Estimated by a model fitted to DFT

- cubic Mo3Ge(110) on an α-Co2Si(100) substrate: ML-r²SCAN+rVV10 interface separation energy 5.2 J/m²
- cubic TiIr3(111) on a full-Heusler Co2FeAl(100) substrate: ML-r²SCAN+rVV10 interface separation energy 4.55 J/m²
- tetragonal zirconium dihydride (101) on a CsCl-type TiTc(100) substrate: ML-r²SCAN+rVV10 interface separation energy 4 J/m²
- Pm-3m TlCl(110) on Im-3 IrSb3(110): ML-r²SCAN+rVV10 interface separation energy 0.63 J/m²
- P63/mmc Hf2S(10-12) on I4/mcm TiSb2(101): ML-r²SCAN+rVV10 interface separation energy 2.71 J/m²
- hexagonal cobalt(10-11) on a tetragonal TaRu(101) substrate: ML-r²SCAN+rVV10 interface separation energy 4.92 J/m²
- cubic ScPt3(111) on a hexagonal molybdenum phosphide (0001) substrate: ML-r²SCAN+rVV10 interface separation energy 4.58 J/m²
- 3C-Ag(110) on an anti-ThCr2Si2-type Gd2BiO2(103) substrate: ML-r²SCAN+rVV10 interface separation energy 1.19 J/m²
- K(110) on MoN(0001) (δ-MoN structure): ML-r²SCAN+rVV10 (remark: this method has passed no lab check, and failed one on pairs that react) work of interfacial separation per unit area 1.56 J/m²
- orthorhombic sodium tetrafluoroaluminate (010) on a cubic gallium antimonide (110) substrate: ML-r²SCAN+rVV10 interface separation energy 0.2 J/m²
- hexagonal niobium diselenide (0001) on a tetragonal platinum(II) sulfide (100) substrate: ML-r²SCAN+rVV10 (remark: this method failed a lab check: work of separation) interface separation energy 1.11 J/m²
- barium(110)–lanthanum scandate (100) (orthorhombic perovskite structure) interface: ML-r²SCAN+rVV10 (remark: this method failed a lab check: a work of adhesion's change between two substrates) work of interfacial separation per unit area 0.84 J/m²
- Immm Rb2PtS2(013) on P-3m1 MgI2(0001): ML-r²SCAN+rVV10 interface separation energy 0.34 J/m²
- face-centered cubic aluminum(110) on a tetragonal zirconium silicon sulfide (001) substrate: ML-r²SCAN+rVV10 interface separation energy 0.78 J/m²
- rhombohedral antimony telluride (0001) on a hexagonal CaAgAs(0001) substrate: ML-r²SCAN+rVV10 interface separation energy 0.58 J/m²
- AgMg(110)–lithium tantalate (10−10) (lithium niobate structure) interface: ML-r²SCAN+rVV10 (remark: this method failed a lab check: a work of adhesion's change between two substrates) work of interfacial separation per unit area 0.94 J/m²
- orthorhombic Pd2B(010) on a tetragonal BaNb4O6(001) substrate: ML-r²SCAN+rVV10 interface separation energy 1.34 J/m²
- rhombohedral Ca2PI(0001) on a tetragonal barium peroxide (110) substrate: ML-r²SCAN+rVV10 interface separation energy 0.18 J/m²
- zinc(0001)–indium oxide (0001) (corundum structure) interface: ML-r²SCAN+rVV10 (remark: this method failed a lab check: a work of adhesion's change between two substrates) work of interfacial separation per unit area 1.27 J/m²
- Pnnm CrB4(101) on P63mc MoN(10-10): ML-r²SCAN+rVV10 interface separation energy 3.94 J/m²
- cubic LaZn(111) on a tetragonal copper aluminum disulfide (103) substrate: ML-r²SCAN+rVV10 (remark: this method failed a lab check: work of separation) interface separation energy 1.92 J/m²
- P63/mmc Ta2GaC(0001) on Cmm2 V2MoO8(010): ML-r²SCAN+rVV10 (remark: this method failed a lab check: work of separation) interface separation energy 4.13 J/m²
- hexagonal chromium aluminum carbide (0001) on a cubic LaMg(111) substrate: ML-r²SCAN+rVV10 interface separation energy 2.98 J/m²
- hexagonal titanium monoselenide (10-10) on a hexagonal aluminum diboride (10-11) substrate: ML-r²SCAN+rVV10 interface separation energy 1.24 J/m²